Surrogate-model predictions

{"compound": "NdCd (100) (Pm-3m) deposited on MoP (10-10) (P-6m2)", "method": "surrogate r²SCAN+rVV10", "work of separation [J/m²]": 2.64}
{"compound": "Yb (110) (Fm-3m) deposited on HfB₁₂ (110) (Fm-3m)", "method": "surrogate r²SCAN+rVV10", "work of separation [J/m²]": 3.77}
{"compound": "HfSi (110) (Pnma) deposited on WC (10-11) (P-6m2)", "method": "surrogate r²SCAN+rVV10", "work of separation [J/m²]": 3.6}
{"compound": "LaPt₂ (111) (Fd-3m) deposited on SrMnO₃ (111) (Pm-3m)", "method": "surrogate r²SCAN+rVV10", "remark": "this method failed a lab check: work of separation", "work of separation [J/m²]": 3.69}
{"compound": "Ag₂SO₄ (011) (Fddd) deposited on NaBr (110) (Fm-3m)", "method": "surrogate r²SCAN+rVV10", "work of separation [J/m²]": 0.94}
{"compound": "Cm ScAl3N4(010) [wurtzite (11-20)] on P2/c YTaO4(001)", "method": "surrogate r²SCAN+rVV10", "work of separation [J/m²]": 2.79}
{"compound": "YH₂ (111) (Fm-3m) deposited on TaSb₂ (20-1) (C2/m)", "method": "surrogate r²SCAN+rVV10", "work of separation [J/m²]": 1.63}
{"compound": "TaNi₂ (001) (I4/mmm) deposited on LiF (100) (Fm-3m)", "method": "surrogate r²SCAN+rVV10", "remark": "this method failed a lab check: work of separation", "work of separation [J/m²]": 0.48}
{"compound": "CoAl₂O₄ (100) (Fd-3m) deposited on ZrO₂ (001) (P4₂/nmc)", "method": "surrogate r²SCAN+rVV10", "work of separation [J/m²]": 2.33}
{"compound": "HfTe₂ (0001) (P-3m1) deposited on BaAl₂O₄ (0001) (P6₃22)", "method": "surrogate r²SCAN+rVV10", "remark": "this method failed a lab check: work of separation", "work of separation [J/m²]": 0.39}
{"compound": "Co₂FeAl (110) (Fm-3m) deposited on SiGe (110) (F-43m)", "method": "surrogate r²SCAN+rVV10", "remark": "this method failed a lab check: work of separation", "work of separation [J/m²]": 3.19}
{"compound": "Nb₃Si (100) (P4₂/n) deposited on HfGe₂ (010) (Cmcm)", "method": "surrogate r²SCAN+rVV10", "work of separation [J/m²]": 3.65}
{"compound": "WSi-terminated W₅Si₃ (110) (W5Si3 type)/Hf (0001) interface", "method": "surrogate r²SCAN+rVV10", "remark": "this method has passed no lab check, and failed one on pairs that react", "work of separation [J/m²]": 4.4}
{"compound": "Nb (110) (Im-3m) deposited on RbDyO₂ (10-11) (R-3m)", "method": "surrogate r²SCAN+rVV10", "remark": "this method failed a lab check: work of separation", "work of separation [J/m²]": 1.27}
{"compound": "Hf₃Si₂ (110) (P4/mbm) deposited on Mo₃Ga (110) (Pm-3n)", "method": "surrogate r²SCAN+rVV10", "work of separation [J/m²]": 5.06}
{"compound": "SmRh (100) (Pm-3m) deposited on ScF₃ (100) (Pm-3m)", "method": "surrogate r²SCAN+rVV10", "remark": "this method failed a lab check: work of separation", "work of separation [J/m²]": 1.17}
{"compound": "C (100) (Fd-3m) deposited on NiO (100) (Fm-3m)", "method": "surrogate r²SCAN+rVV10", "work of separation [J/m²]": 1.93}
{"compound": "Fddd Sc2Te3(001) on I-42d SiO2(001)", "method": "surrogate r²SCAN+rVV10", "work of separation [J/m²]": 1.1}
{"compound": "Ca₂Sn (001) (Pnma) deposited on MgNb₂O₆ (110) (Pbcn)", "method": "surrogate r²SCAN+rVV10", "work of separation [J/m²]": 1.92}
{"compound": "ZrGe₂ (010) (Cmcm) deposited on ZrNi₃ (10-11) (P6₃/mmc)", "method": "surrogate r²SCAN+rVV10", "work of separation [J/m²]": 4.31}
{"compound": "Nb₄AlC₃ (0001) (P6₃/mmc) deposited on RuAl₂ (001) (Fddd)", "method": "surrogate r²SCAN+rVV10", "remark": "this method failed a lab check: work of separation", "work of separation [J/m²]": 4.32}
{"compound": "La (0001) (P6₃/mmc) deposited on CaGe₂O₅ (100) (P-1)", "method": "surrogate r²SCAN+rVV10", "remark": "this method failed a lab check: work of separation", "work of separation [J/m²]": 2.88}
{"compound": "Al₂O₃ (100) (β-gallia structure)/La (001) interface", "method": "surrogate r²SCAN+rVV10", "remark": "this method failed a lab check: a work of adhesion's change between two substrates", "work of separation [J/m²]": 0.59}
{"compound": "MgWO₄ (010) (wolframite type)/Au (001) interface", "method": "surrogate r²SCAN+rVV10", "remark": "this method failed a lab check: a work of adhesion's change between two substrates", "work of separation [J/m²]": 0.57}